What's the ML-estimated elastic constant C33 of CaP? It's 106 gigapascals.